Properties predicted by machine learning for real and hypothetical materials

compound & space group & method & E$_{coh}$ [eV atom⁻¹] \\
\hline
Y$_2$Te$_2$Se & Immm & ML-r2SCAN & 4.87 \\
MgY$_4$Au$_5$ & P4/mmm & ML-r2SCAN & 4.39 \\
Ir$_4$C$_3$O$_2$ & C2/m & ML-r2SCAN & 6.52 \\
SnZr$_2$Mn & P4/mmm & ML-r2SCAN & 4.73 \\
BaPtBi & P-6m2 & ML-r2SCAN+rVV10 & 4.49 \\
Ti$_3$Cu$_2$Sb$_4$ & C2/m & ML-r2SCAN & 3.90 \\
NaZrLu$_4$NbSi$_{10}$As$_2$ & Pmm2 & ML-r2SCAN & 5.01 \\
Ti$_{16}$Re$_{12}$Ag$_3$Sn$_8$Au$_3$ & C2/m & ML-r2SCAN+rVV10 & 5.73 \\
AlRuIn & P-6m2 & ML-r2SCAN & 4.29 \\
PdAg$_5$Au$_5$ & P-1 & ML-r2SCAN & 3.31 \\
Sr$_2$Mg$_5$Al$_5$ & Amm2 & ML-r2SCAN & 2.59 \\
SrRh$_4$AgZn$_2$ & P4/mmm & ML-r2SCAN & 3.75 \\